The following values are all machine-learning estimates of the named functional's results, rather than calculations or measurements. Some random noise has been added.

Within ML-HSE06, the binding energy (separated minus paired, all defects neutral) for a single Sn atom replacing Si and the H_i defect side by side in SiGe comes to 0.4 eV.
With ML-r2SCAN+rVV10, the separation energy per unit area (after relaxation, impurity kept on the side that minimizes the energy) for the Rh(111)/lithium niobate-type LiNbO3(11-20) junction incorporating a sheet density of 4.1e14 B atoms per cm² (remark: this method failed a lab check: a work of adhesion's change between two substrates) is 1.7 J/m2.
Here the stepwise interstitial binding energy for the complex formed when an interstitial Pd atom joins the vacancy-centred C3V cluster in silicon (remark: all defects neutral) is given by ML-HSE06 as 3.11 eV.
What does ML-HSE06 give for the binding energy (cost of moving the two defects far apart, all species neutral) of GaSb containing one Sc atom in an interstitial position and the Na_i defect as nearest neighbours? 1.1 eV.
Modelling orthorhombic perovskite-type LaGaO3(100) covered first with 1.2e15 C atoms per square centimetre and then with Cu(111) (remark: this method failed a lab check: a work of adhesion's change between two substrates) with ML-r2SCAN+rVV10, one finds that the interfacial work of separation is 0.96 J/m2.
Here the binding energy (separated minus paired, all defects neutral) for the Bi_Si substitutional defect paired with an extra Zn atom between lattice sites at nearest-neighbour distance in SiGe (F-43m) is given by ML-HSE06 as 0.7 eV.
Estimated pair binding energy (energy of the isolated neutral defects minus that of the neutral pair) for a single Co interstitial and S at a site normally held by O side by side in TiO2 (I41/amd) (ML-HSE06): 0.11 eV.
The ML-HSE06 binding energy (separated minus paired, all defects neutral) for the first-neighbour pair formed by a single Hf interstitial and Cr at an interstitial site in wurtzite BeO is 0.4 eV.
Estimated work of separation (relaxed, with the impurity staying on whichever surface gives the lower energy) for a layer of Rh(001) on a substrate of tetragonal zirconia-type HfO2(101) with S impurities at 8.9e14 cm⁻² sandwiched between them (remark: not checked against measurements) (ML-r2SCAN): 0.29 J/m².
Result for the Co_Te substitutional defect in the first coordination shell of the As-on-Mo substitution in monolayer MoTe2, ML-HSE06 level, binding energy (cost of moving the two defects far apart, all species neutral): 1.3 eV.
The entry for one Ti atom in place of a host Al atom adjacent to W at an interstitial site in zinc-blende AlAs records the ML-HSE06 neutral-pair binding energy (positive when the pair is more stable than its separate neutral parts) as 1.11 eV.
